{"compound": "BaMgS4Si", "space_group": "Pnma, No. 62", "method": "ML-DFT (r2SCAN)", "E_f [eV per atom]": -1.58}
{"compound": "In3S11Sc28Te21", "space_group": "R-3m, No. 166", "method": "ML-r2SCAN+rVV10", "E_f [eV per atom]": -1.60}
{"compound": "C11H7AuIN", "space_group": "P-1, No. 2", "method": "ML-r2SCAN+rVV10", "E_f [eV per atom]": 0.09}
{"compound": "Al8Cu6Fe2SiZn", "space_group": "I4mm, No. 107", "method": "ML-DFT (r2SCAN)", "E_f [eV per atom]": -0.18}